These calculated values have been blurred a little, so none is exact

alpha-Al2O3 in R-3c, C on Al's site next to Cl on O's site | approximate DFT-HSE06 (remark: a lower state of C_Al–Cl_O(+3) may be missing; C_Al–Cl_O can rearrange into a lower defect) | (+3/+2) CTL above the VBM: 0.94 eV
polar orthorhombic HfO2 in Pca21, (La_{Hf} + Al_{Hf}) complex | approximate DFT-HSE06 (remark: the host may rearrange around Al_Hf–La_Hf(+1); the host may rearrange around Al_Hf–La_Hf(0)) | (+1/0) CTL below the CBM: 5.94 eV